Surrogate-model predictions

monoclinic HfO2, interstitial Fe (Fe_{i}) diffusion, q=0
functional: ML-r2SCAN
migration barrier: 2.33 eV